Estimates, from a fitted model

For each compound: ML-estimated Debye θ [kelvin]; ML-estimated heat of formation [eV per atom]; ML-estimated average volume per atom [Å³]; ML-estimated bulk modulus [GPa]
Re2Pd2O7 | 414 -1.25 11.25 215
Nb2CoPt6 | 298 -0.50 14.95 259
Fe2Pd2GaSb | 251 -0.31 15.51 123
F | 157 -0.22 15.15 4.01
TaSiC | 533 -0.45 12.32 232
Ba2Cu2Ni(TeO)2 | 196 -1.40 20.2 56
In9Mn3O2 | 199 -0.44 20.0 56
Ca2SiN | 457 -0.80 20.5 64
CuTe3.76Ir2S0.24 | 159 -0.27 22.8 82
BaFe2Sb2 | 245 -0.44 24.1 56
tetragonal HfNi2La4 [I4/mmm, No. 139] | 155 -0.25 27.3 41.9
Mg2.99Y0.01Sb1.8Bi0.2 | 217 -0.48 26.4 40.6
BaNi0.08Ir1.92 | 150 -0.21 20.5 120
Pb(SO3)2 | 245 -1.43 14.10 29.6
DyNb2O2 | 375 -2.29 14.32 171
K2Cr3O3 | 393 -1.61 14.84 69
LaHf2Pb2N | 204 -0.93 21.9 102
ZrNb3 | 229 -0.06 19.21 146
CrZrAsO | 332 -1.70 15.05 110
MgGaNi | 345 -0.35 15.07 91
ordered Ti0.875Zr0.125N | 794 -1.80 9.92 292
cubic YbCoBi [F-43m, No. 216] | 188 -0.49 21.8 79
BaZnO3 | 329 -1.93 14.13 97
tetragonal Eu2Ag6As5 [I4/mmm, No. 139] | 184 -0.43 21.1 57